formula, symmetry, method, remark, result
amorphous Si52B34Mo14 oxide, -, ML-r²SCAN+rVV10, a learned potential made the glass, formation energy per atom -2.73 eV/atom
Ti3Cu2BPd5, "C2/m, #12", ML-r2SCAN, -, compression modulus 179 GPa
film of CuPd (110) on BaSO4 (100), -, ML-r²SCAN+rVV10, this method failed a lab check, ideal work of separation 0.57 J m-2
MgNiTe2, "P4/m, #83", ML-HSE06, -, static dielectric constant ε_0 9.9